| crystal | symmetry | method | interband ε2 (5 eV) |
|---|---|---|---|
| CaYScFeIr | I-4m2, no. 119 | ML-r2SCAN | 6.9 |
| ScZrSb | P-62m, no. 189 | ML-r2SCAN | 10 |
| YMg7Zn8Au4 | R-3m | ML-r2SCAN | 3.4 |
| Si4Mg5Ni2 | P2/m, no. 10 | ML-r2SCAN | 7.2 |
| Sr2Cu2Si6RuRh | Pm, no. 6 | ML-r2SCAN | 9 |
| Sr6YTi4Mo2N6 | Fm-3m, no. 225 | ML-r2SCAN | 4.7 |
| YPd4AuHg | Cmmm | ML-r2SCAN | 6.3 |
| Sc4TeSe4 | I4/m, no. 87 | ML-r2SCAN | 7.5 |